Throughout this document, values are a machine-learned model's estimates of what the named functional would produce, not calculations or measurements. Some random noise has been added.

The ML-HSE06 functional places the pairwise binding energy for rutile TiO2 with one Cr atom in an interstitial position sitting right next to Mg occupying one Ti site (remark: all defects neutral) at 4.83 eV.
Next is bixbyite In2O3 containing Mn occupying one In site and substitutional Sb on the In site as nearest neighbours (remark: all defects neutral), where ML-HSE06 puts the defect-defect binding energy at about -0.3 eV.
We consider In(101) bonded to Al-ended γ-LiAlO2-type LiAlO2(101) with 1.11 ML of Cr in between (remark: this method failed a lab check: a work of adhesion's change between two substrates), for which the ML-r2SCAN+rVV10 work of adhesion (energy per area to part the interface into relaxed surfaces, leaving the impurity where the energy is lower) is 1.8 J/m².
As for the O monovacancy in HfSiO4 after capturing Fe at an interstitial site (remark: all defects neutral), the defect-defect binding energy with ML-HSE06 comes out at 3.4 eV.
Using ML-r2SCAN+rVV10, we find that the interfacial work of separation (both surfaces relaxed, impurity retained by the one that binds it more strongly) for an overlayer of Cr(110) on N-ended TaN(11-21) (ε-TaN structure) with S at 10.0 atoms per nm² at the buried interface (remark: this method has passed no lab check, and failed one on pairs that react) is 1.2 J/m2.
[ML-HSE06] The binding energy (neutral pair relative to its separate neutral parts, positive if bound) for silicon containing one Cu atom in an interstitial position and Ni substituting for Si as nearest neighbours is 1.8 eV.
Checked the ML-r2SCAN work of separation (relaxed separated slabs minus the joined interface, per unit area, with the impurity on its preferred side) for Ru(0001) in contact with B-ended aluminium diboride-type HfB2(0001) across an interface containing 13.5 atoms/nm² of B (remark: not checked against measurements) and got 3.37 J/m2.
Our ML-HSE06 estimate of the defect-pair binding energy (all species neutral, positive for attraction) for the 1NN complex of one Sc atom in place of a host Si atom with H at an interstitial site in SiGe (F-43m) is 1.73 eV.
Evaluating the interstitial-to-cluster binding energy for Si containing the Hf_i defect attached to a dopant-vacancy complex of composition Sb4V (remark: all defects neutral) with ML-HSE06 gives about 0.8 eV.
For Rh(001) deposited over 1.3e15 atoms/cm² of F on tetragonal zirconia-type HfO2(001) (remark: this method failed a lab check: a work of adhesion's change between two substrates), we find the ML-r2SCAN+rVV10 relaxed separation energy per unit area to be about 0.8 J/m2.
When Ni at an interstitial site trapped by the BiV cluster in Ge is treated with ML-HSE06, the interstitial binding energy (relative to the existing neutral cluster and a distant neutral interstitial, positive if bound) is 2.6 eV.
For zinc-blende InP with an interstitial W atom sitting right next to substitutional Zr on the In site, the ML-HSE06 binding energy (cost of moving the two defects far apart, all species neutral) is 1.0 eV.
Within ML-r2SCAN, the work of separation for an overlayer of CuZn(110) on A-type sesquioxide-type La2O3(0001) with 6.4e14 O atoms per square centimetre at the buried interface (remark: not checked against measurements) comes to 1.1 J/m².
